Within ML-r2SCAN with HSE06 band edges, F replacing Rb in Rb2B3C22 (P-62m) (at the chemical potential limit most favorable to the defect) (remark: further charges may be stable) is found to have an E_form (E_F at midgap) of 2.3 eV.
Sn replacing Mg in CMg8Zn6PtSe16 (I-42m) was studied in an ML model of the study of a defect (r2SCAN, against HSE06's band edges, with one trapped carrier's self-interaction removed) (remark: further charges may be stable), where its defect formation energy for a midgap Fermi level, minimized over the allowed atomic chemical potentials equals 1.1 eV.
Al on Tb's site in TbBi2O4Br (P4/mmm) (in the growth that favours it most) was studied in ML-r2SCAN with HSE06 band edges (remark: further charges may be stable), where its E_form (E_F at midgap) equals 1.8 eV.
Within ML-r2SCAN with HSE06 band edges, Sb replacing Ge in kesterite-type Ag2ZnGeSe4 (at the chemical potential limit most favorable to the defect) (remark: further charges may be stable) is found to have an E_form (E_F at midgap) of 0.7 eV.
A Pt-on-Ba antisite defect in BaGd2PtO5 (P4/mbm) (at the chemical potential limit most favorable to the defect) was studied in ML-r2SCAN with HSE06 band edges (remark: further charges may be stable), where its E_form (E_F at midgap) equals 2.9 eV.
Within ML-r2SCAN with HSE06 band edges, a Si vacancy defect in Zn2Si2As3P (C2) (at the chemical potential limit most favorable to the defect) (remark: further charges may be stable) is found to have an E_form (E_F at midgap) of 2.2 eV.
A Co interstitial in Ga2O3 (C2/m) was studied in an ML model of the study of a defect (r2SCAN, against HSE06's band edges) (remark: further charges may be stable), where its defect formation energy for a midgap Fermi level, minimized over the allowed atomic chemical potentials equals 1.4 eV.
Within ML-r2SCAN with HSE06 band edges, Si replacing Ga in GaP (F-43m) (at the chemical potential limit most favorable to the defect) (remark: further charges may be stable) is found to have an E_form (E_F at midgap) of 0.3 eV.
An As vacancy defect in Cd2SnGeAs4 (I-4) (at the chemical potential limit most favorable to the defect) was studied in ML-r2SCAN with HSE06 band edges (remark: further charges may be stable), where its E_form (E_F at midgap) equals 1.6 eV.
Te replacing Sb in TaSbO4 (Imm2) was studied in an ML model of the study of a defect (r2SCAN, against HSE06's band edges) (remark: further charges may be stable), where its defect formation energy for a midgap Fermi level, minimized over the allowed atomic chemical potentials equals 0.6 eV.
A Hg-on-Te antisite defect in BeHg3Te4 (P-43m) (at the chemical potential limit most favorable to the defect) was studied in ML-r2SCAN+rVV10 with HSE06 band edges (remark: further charges may be stable), where its E_form (E_F at midgap) equals 1.3 eV.
Bi replacing Ti in Tb2Ti2O5S2 (I4/mmm) (at the chemical potential limit most favorable to the defect) was studied in ML-r2SCAN with HSE06 band edges (remark: further charges may be stable), where its E_form (E_F at midgap) equals 2.0 eV.